Rough figures, taken from calculations and perturbed at random

With approximate HSE, we obtain for a nearest-neighbor N_O–Ti_Mg pair in MgO (Fm-3m) a binding energy (positive if bound) for neutral defects of 3.67 eV. Calculations on a nearest-neighbor O_C–O_C pair in 4H-SiC with approximate HSE yield a binding energy (positive if bound) for Fermi energy at mid-gap of 0.06 eV. With approximate HSE, we obtain for a nearest-neighbor La_Hf–H_i pair in ordered Hf0.5Zr0.5O2 (Pc) (ordered arrangement of the alloy atoms) a binding energy (positive if bound) for La_Hf^× + H_i^• -> (La_Hf-H_i)^• of 0.17 eV. Calculations on F on O's site next to a vacancy of Ti in tetragonal SrTiO3 (I4/mcm) with approximate HSE (remark: sensitive to the host's soft mode; the perfect host can distort, which the reference lacks; F_O–v_Ti can rearrange into a lower defect; v_Ti can rearrange into a lower defect) yield a binding energy (positive if bound) for Fermi energy at the conduction band edge of 0.55 eV.